An interstitial H atom (H(i)) in Mg2GaSbN4 (Pmn21) (at the defect's most favorable μ limit) was studied in ML-r2SCAN with HSE06 band edges (remark: further charges may be stable), where its defect formation energy of the -1 charge state for EF at the valence band edge equals 4.64 eV. V2CuSi6 (C222) was studied in ML-r2SCAN, where its E(lowest non-FM order) − E(FM) equals 0 meV per magnetic atom.